Estimates, from a fitted model

ML-estimated lattice component of the thermal conductivity [W m⁻¹ K⁻¹]:
AgFeAs, 2.0
CeSiGe (P-62m), 3.7
GeBi4S7, 0.8
ScSb2Te, 2.7
Nb0.84Ta0.16S2, 9
PrSi5Co, 6.7
Co5Si2, 5.8
Rh0.01Pt0.99As2, 19
TiSeO, 3.8
BCo1.09Fe0.91, 17
tetragonal Co5Si2.7P0.3 (I4/mcm, No. 140), 4.9
Y7Sb4Pb, 2.6
MnSeO, 4.3
Yb2Ga9Rh3 (P6522), 2.2
Rb2NaP, 0.70
Ag0.86InZn0.14Se2, 0.47
TlSb(PtS3)2, 4.1
PdGd3, 1.6
AgSn0.6Sb0.4Se2, 0.33
BaCu2Pt2, 2.6
tetragonal Ca0.2Sr0.8Cu1.75P2 (I4/mmm, No. 139), 2.4
SmZnSn (P63/mmc), 3.7
TeSb, 0.79
Ba5Ga2As5.4N0.6, 0.9
SbS3, 1.6
monoclinic BiAsRu (P21/c, No. 14), 5.4
Mo0.56Ta0.44Se2, 7.7
Cd0.986Te0.755Cr0.2072Bi0.0518, 1.1
PbAl4Te7, 1.0
K6Ba3Cd6B2P10, 1.0
BaCrOsP2, 5.6
Nb0.85CoAs0.05Sb0.95, 4.3